Surrogate-model predictions for possibly hypothetical materials (not simulated directly).

Task: estimate the ML-r²SCAN result for Ir6TaTm2Sc3 in #12.
Answer: bare Drude plasma energy 4.36 eV